Machine-learning estimates, not calculations

When a rhombohedral Bi (0001)/B2 YAg (111) stack is calculated with estimated r2SCAN+rVV10, the W_sep is 1.8 J m⁻².

We ran estimated r2SCAN+rVV10 on a hexagonal Ti (10-10)/cubic ScAuSn (100) stack (remark: this method failed a lab check: work of separation) and found that its W_sep is 3.3 J m⁻².

We ran estimated r2SCAN+rVV10 on a cubic Ca (100)/PbFCl-type LaSF (001) stack (remark: this method failed a lab check: work of separation) and found that its W_sep is 1.1 J m⁻².

When a tetragonal MoO₂ (101)/tetragonal CuAu (001) stack is calculated with estimated r2SCAN+rVV10, the W_sep is 2.2 J m⁻².

We ran estimated r2SCAN+rVV10 on a tetragonal CuMnAs (001)/orthorhombic Sr₃As₄ (110) stack (remark: this method failed a lab check: work of separation) and found that its W_sep is 1.6 J m⁻².

We ran estimated r2SCAN+rVV10 on Mg (0001) on Ni₂Si (100) (remark: this method has passed no lab check, and failed one on pairs that react) and found that its W_sep is 2.5 J m⁻².

We ran estimated r2SCAN+rVV10 on an antifluorite Ir₂P (111)/trigonal Mg₄Ta₂O₉ (0001) stack (remark: this method failed a lab check: work of separation) and found that its W_sep is 0.8 J m⁻².

We ran estimated r2SCAN+rVV10 on Im-3m V(110) on Pmc21 ScAlN2(110) [wurtzite (10-10)] (remark: this method failed a lab check: work of separation) and found that its W_sep is 2.8 J m⁻².